Estimated by a model fitted to DFT

When the rhenium–zirconium complex (Re_Hf–Zr_Hf) in ferroelectric orthorhombic hafnium oxide is calculated with ML-estimated HSE (remark: shallow levels aren't counted), the (3-/4-) charge transition level above the VBM is 5.45 eV. We ran estimated HSE on the boron–oxygen complex (B_C–O_i) in 3C-silicon carbide and found that its complex binding energy (B_C^{+} + O_i^{+} ⇌ (B_C-O_i)^{2+}, > 0 is attractive) is 2.53 eV. When the arsenic–gallium complex (As_In–Ga_P) in indium phosphide is calculated with estimated HSE, the complex binding energy (As_In^{+} + Ga_P^{-} ⇌ (As_In-Ga_P)^{0}, > 0 is attractive) is 1.79 eV. When the indium–nitrogen complex (In_Al–N_O) in alpha-alumina (space group R-3c, No. 167) is calculated with ML-estimated HSE (remark: shallow levels aren't counted), the (+/0) charge transition level below the CBM is 6.69 eV.